| compound | space group | system | method | remark | result |
|---|---|---|---|---|---|
| Ir10 Nb6 Ta3 Ti8 W1 | Amm2 | - | ML-r²SCAN | - | B_0 243 GPa |
| glassy hafnium lutetium aluminum oxide (Lu/(Hf+Lu+Al) = 0.38, Al/(Hf+Lu+Al) = 0.24) | - | - | ML-r²SCAN+rVV10 | a learned potential made the glass | formation energy per atom -3.65 eV atom⁻¹ |
| Cd3 La1 O9 Pt1 Ru1 | Pbca | - | ML-r²SCAN | - | m_h 5.5 m₀ |
| CdMgSe2 | Pna21 | interstitial Mg | ML-DD-RSH-CAM | further charges may be stable | (+/0) level relative to the valence band maximum 3.18 eV |
| Sr2ScAlBi2S8 | Cmc21 | at 300 K | ML-r²SCAN | - | lattice thermal conductivity κ_l in the absence of isotopic disorder 1.18 W/m·K |
| La1 O6 Sb1 Sr2 | P4/ncc | - | ML-r²SCAN | - | electron effective mass m* 0.55 m₀ |
| PbSnO3/BaxSr1−xGeO3 (x = 0.5) heterojunction (substrate: SrTiO3(001)) | - | - | an ML model of a dielectric-dependent hybrid with spin–orbit coupling | this method failed a lab check | valence band discontinuity ΔE_v (positive if higher in PbSnO3) 0.35 eV |
| PtZr6N4 | Cmcm | - | ML-r²SCAN | - | average linear thermal expansion coefficient at 300 K 7.0 ppm/°C |
| amorphous Hf83Al12La5 oxide | - | - | ML-r²SCAN with HSE06's shift | a learned potential made the glass; this method failed a lab check | estimated E_g (Tauc) 5.55 eV |
| F2 I4 Na2 Nb1 (116) surface | I4/mmm | - | ML-r²SCAN | - | r²SCAN adsorption energy of N 1.77 eV |
| Hf2Cr3As5 | R-3m | - | ML-r²SCAN | - | B_0 107 GPa |
| F7 Hf1 Y1 | P21 | - | ML-r²SCAN0 | - | high-frequency dielectric constant 2.05 |
| monolayer PtTe2 on Ti2CCl2 | - | - | ML-r²SCAN+rVV10 | - | rigid work of separation 0.22 J/m² |
| Cu10GeBi5Au15O5 | Cmm2 | (111) surface | ML-r²SCAN+rVV10 | - | E_surf 0.90 J/m² |
| KLaMo2O8 | Pbcn | - | ML-r²SCAN | - | m_h 4.7 m₀ |
| Sb1 Tb1 Te3 | R3m | neutral Vac_Sb center, Sb-rich growth conditions | ML-r²SCAN+rVV10 | - | ΔE_f 1.08 eV |
| glassy silicon titanium tantalum oxide (Ti/(Si+Ti+Ta) = 0.35, Ta/(Si+Ti+Ta) = 0.17) | - | - | ML-r²SCAN | a learned potential made the glass | estimated band gap including tail states 3.32 eV |
| RaTiO3 | R-3c | - | ML-r²SCAN | - | electron effective mass m* 0.87 m₀ |
| As1 Ge2 Ni1 Sr1 | P4mm | - | ML-r²SCAN | - | intraband plasma frequency 4.33 eV |
| amorphous Ca0.5Hf0.5O0.91N0.39 on monolayer MoS2 | - | - | ML-r²SCAN with hybrid band edges | a learned potential made the glass; this method failed a lab check | electron tunneling barrier 2.69 eV |
| amorphous Bi42Pb39N19 oxide | - | - | ML-r²SCAN+rVV10 | a learned potential made the glass | formation energy per atom -1.27 eV atom⁻¹ |
| film of Ru(0001) on PbF2(110) | - | - | ML-r²SCAN+rVV10 with HSE06 band edges | - | n-type Schottky barrier height 2.36 eV |
| ZrTeS (2L) | - | - | ML-r²SCAN+rVV10 | this method failed a lab check | work of separation 0.283 J/m² |
| KTaxNb1−xO3 (x = 0.25)/KTaxNb1−xO3 (x = 0.75) heterojunction (substrate: La0.5Bi0.5Al0.5Sc0.5O3(001)) | - | - | an ML model of a dielectric-dependent hybrid with spin–orbit coupling | this method failed a lab check | conduction band discontinuity ΔE_c (positive if higher in KTa0.75Nb0.25O3) 0.34 eV |